Estimates for ideal, clean interfaces

With surrogate r²SCAN+rVV10, we obtain for RbTmO2(10-14) grown on Bi2Sn2O7(110) an ideal work of separation (W_sep) of 1 J/m2.
Calculations on Sr2Ta2O7(010) grown on rhombohedral BaTiO3(11-20) with surrogate r²SCAN+rVV10 yield an ideal work of separation (W_sep) of 1.1 J/m2.
With surrogate r²SCAN+rVV10, we obtain for WC(10-11) grown on Sm2O2Se(01-11) (remark: this method failed a lab check: work of separation) an ideal work of separation (W_sep) of 2.1 J/m2.
With surrogate r²SCAN+rVV10, we obtain for Pm-3m TmAu(110) on Fm-3m LiCl(100) (remark: this method failed a lab check: work of separation) an ideal work of separation (W_sep) of 0.5 J/m2.
With surrogate r²SCAN+rVV10, we obtain for NiAl(110) on C40-structured NbSi2(0001) (remark: this method has passed no lab check, and failed one on pairs that react) a separation work of 3.5 J/m2.
With surrogate r²SCAN+rVV10, we obtain for ScAl3(100) grown on CdTe(100) (remark: this method failed a lab check: work of separation) an ideal work of separation (W_sep) of 0.9 J/m2.
With surrogate r²SCAN+rVV10, we obtain for Pm-3m Pd3Sn(100) on P42/nmc HfO2(001) (remark: this method failed a lab check: work of separation) an ideal work of separation (W_sep) of 1.2 J/m2.
Calculations on Sr3SnO(100) grown on SiO2(110) (I-42d) with surrogate r²SCAN+rVV10 (remark: this method failed a lab check: work of separation) yield an ideal work of separation (W_sep) of 2.3 J/m2.
Calculations on body-centered cubic W(111) grown on WSi2(001) with surrogate r²SCAN+rVV10 yield an ideal work of separation (W_sep) of 4.8 J/m2.
With surrogate r²SCAN+rVV10, we obtain for Pnma Ni3B(011) on P2/c InTaO4(110) (remark: this method failed a lab check: work of separation) an ideal work of separation (W_sep) of 2 J/m2.
Calculations on Pt(111) on rhenium diboride-structured ReB2(11−20) with surrogate r²SCAN+rVV10 (remark: this method has passed no lab check, and failed one on pairs that react) yield a separation work of 4.8 J/m2.
With surrogate r²SCAN+rVV10, we obtain for PdHg(101) grown on ScPt3(110) an ideal work of separation (W_sep) of 2.8 J/m2.
With surrogate r²SCAN+rVV10, we obtain for P6/mmm LaCu2(10-10) on P6/mmm NdGa2(10-12) an ideal work of separation (W_sep) of 2.6 J/m2.
Calculations on P63/mcm Ta5N6(10-10) on Fm-3m SrTe(100) with surrogate r²SCAN+rVV10 (remark: this method failed a lab check: work of separation) yield an ideal work of separation (W_sep) of 1.5 J/m2.
Calculations on Ar(110) grown on cubic ZnS(110) with surrogate r²SCAN+rVV10 yield an ideal work of separation (W_sep) of 0.2 J/m2.
With surrogate r²SCAN+rVV10, we obtain for P4/mmm CuAu(101) on Fm-3m YH2(111) an ideal work of separation (W_sep) of 2.1 J/m2.
With surrogate r²SCAN+rVV10, we obtain for NiSb(0001) grown on YPO4(100) (remark: this method failed a lab check: work of separation) an ideal work of separation (W_sep) of 1.1 J/m2.
With surrogate r²SCAN+rVV10, we obtain for Cu(111) on Mg-ended cubic perovskite-structured KMgF3(001) (remark: this method failed a lab check: a work of adhesion's change between two substrates) a separation work of 0.5 J/m2.
With surrogate r²SCAN+rVV10, we obtain for VB(111) grown on YSi(001) an ideal work of separation (W_sep) of 2.6 J/m2.
Calculations on Pm-3m HfIr3(100) on P63/mmc Co(0001) with surrogate r²SCAN+rVV10 yield an ideal work of separation (W_sep) of 4.8 J/m2.
Calculations on Fm-3m Pd(110) on Cmc21 BaMgF4(010) with surrogate r²SCAN+rVV10 (remark: this method failed a lab check: work of separation) yield an ideal work of separation (W_sep) of 0.5 J/m2.
With surrogate r²SCAN+rVV10, we obtain for Ca(001) on Sr-ended cubic perovskite-structured SrMoO3(001) (remark: this method has passed no lab check, and failed one on pairs that react) a separation work of 0.8 J/m2.
With surrogate r²SCAN+rVV10, we obtain for P63/mmc PtSb(10-10) on P63/mmc Re(10-10) an ideal work of separation (W_sep) of 2.9 J/m2.
With surrogate r²SCAN+rVV10, we obtain for Y3Ge5(001) grown on HfMo2(100) an ideal work of separation (W_sep) of 3.7 J/m2.
Calculations on YB2(10-11) grown on t-HfO2(001) with surrogate r²SCAN+rVV10 (remark: this method failed a lab check: work of separation) yield an ideal work of separation (W_sep) of 1.9 J/m2.
With surrogate r²SCAN+rVV10, we obtain for K3OI(110) grown on Cs2SnCl6(110) an ideal work of separation (W_sep) of 0.3 J/m2.
Calculations on HfIr3(111) grown on CdAs2(100) with surrogate r²SCAN+rVV10 (remark: this method failed a lab check: work of separation) yield an ideal work of separation (W_sep) of 2.3 J/m2.
Calculations on Pnma SrZrO3(101) on P-43m Cu3TaSe4(100) with surrogate r²SCAN+rVV10 yield an ideal work of separation (W_sep) of 1.1 J/m2.
Calculations on RuAl(110) on N-ended ε-Fe2N-structured Ta2N(11−21) with surrogate r²SCAN+rVV10 (remark: this method has passed no lab check, and failed one on pairs that react) yield a separation work of 3.3 J/m2.
Calculations on Er2O2Se(0001) grown on BaS(100) with surrogate r²SCAN+rVV10 yield an ideal work of separation (W_sep) of 0.5 J/m2.
Calculations on BaF2(111) grown on hexagonal ZnS(0001)B with surrogate r²SCAN+rVV10 yield an ideal work of separation (W_sep) of 0.4 J/m2.
With surrogate r²SCAN+rVV10, we obtain for Mg(0001) on Pd-ended delafossite-structured PdCoO2(0001) (remark: this method has passed no lab check, and failed one on pairs that react) a separation work of 3.8 J/m2.